# ML estimates for known or invented materials (not simulated directly)

Compound  Functional  Remark  Volumetric mass density [g/cm3]
tantalum germanium oxide glass (Ta₀.₉₄Ge₀.₀₆O₂.₄₇)  ML-r2SCAN+rVV10  a learned potential made the glass  7.3
Sb-Ta-Se-Al glass (30 at.% Ta, 27 at.% Se and 9 at.% Al, balance Sb)  ML-r2SCAN+rVV10  a learned potential made the glass  8.1
Co-Ti-Nb-Cr glass (20 at.% Ti, 11 at.% Nb and 3 at.% Cr, balance Co)  ML-r2SCAN  a learned potential made the glass  7.9
amorphous Si74B16Ni10 oxide  ML-r2SCAN+rVV10  a learned potential made the glass  2.3
amorphous Ga38W37Te25  ML-r2SCAN+rVV10  a learned potential made the glass  9.9
hafnium phosphorus aluminum oxide glass (P/(Hf+P+Al) = 0.3, Al/(Hf+P+Al) = 0.12)  ML-r2SCAN+rVV10  a learned potential made the glass  6.3
amorphous Sn39Zn31As30 oxide  ML-r2SCAN+rVV10  a learned potential made the glass  5.6
Ca-Ti-B glass (39 at.% Ti and 10 at.% B, balance Ca)  ML-r2SCAN  a learned potential made the glass  2.3